Estimates from a network trained on simulations for real and hypothetical materials:

formula, space group, functional, worst-axis resistivity scaling figure of merit ρ0 × λ [×10⁻¹⁶ Ω m²]
tetragonal VPt7, "I4/mmm, tetragonal", ML-DFT (r2SCAN), 14.1
tetragonal Pd2Zn5, "P4/mbm, tetragonal", ML-DFT (r2SCAN), 11.9
orthorhombic IrCu2Zn3, "Cmmm, orthorhombic", ML-DFT (r2SCAN), 15.3
Sc4FeAg3, P4/mmm, ML-DFT (r2SCAN), 15.9
La6GeGa2Te3, C2/m, ML-r²SCAN+rVV10, 67
tetragonal SrIr4As3, "P4/mmm, tetragonal", ML-DFT (r2SCAN), 29.0
Sc3Ni2AsPd6, P2, ML-DFT (r2SCAN), 36.1
HfTeSeS, P21/m, ML-r²SCAN+rVV10, 776
monoclinic V4MnAl, "C2/m, monoclinic", ML-DFT (r2SCAN), 33.6
Eu2ZnIrO6, P21/c, ML-DFT (r2SCAN), 102
tetragonal SrZn2SnAs, "P4/nmm, tetragonal", ML-DFT (r2SCAN), 239
orthorhombic RhSrCuGe2Si, "Fmmm, orthorhombic", ML-DFT (r2SCAN), 26.0